Estimates for ideal, clean interfaces

Formula  Theory  Remark  Ideal work of separation [J m-2]
tetragonal TiSb<sub>2</sub>(110) on an orthorhombic InSbS<sub>3</sub>(001) substrate  estimated r2SCAN+rVV10  this method failed a lab check: work of separation  0.8
hexagonal ZrB<sub>2</sub>(11-20) on a B2 HoHg(100) substrate  estimated r2SCAN+rVV10  -  3.4